R-3m B6P(10-11) with a Pnma SrNbO3(010) overlayer by ML-r2SCAN+rVV10 → interface dipole -3.5 eV
Im-3 IrSb3(110) with a F-43m GaAs(110) overlayer by ML-r2SCAN+rVV10 → interface dipole 0.4 eV
Pnma CuSbS2(001) on Fdd2 Ag2O3(010), fit 2 by ML-r2SCAN+rVV10 → interface dipole -1.4 eV
R3c Ag3AsS3(11-20) with an I-42d CdSiAs2(110) overlayer by ML-r2SCAN+rVV10 → interface dipole 0.2 eV
P-3m1 GeS2(0001) with a R-3m SrCN2(01-12) overlayer by ML-r2SCAN+rVV10 → interface dipole -0.7 eV
F-43m VFeSb(110) on Fd-3m C(111), fit 2 by ML-r2SCAN+rVV10 → interface dipole -2.2 eV
I-42d CuInSe2(101) with an I-42d CuGaS2(110) overlayer by ML-r2SCAN+rVV10 → interface dipole 0.1 eV
F-43m ErNiSb(110) on P42/mnm NiF2(100) by ML-r2SCAN+rVV10 → interface dipole -1.8 eV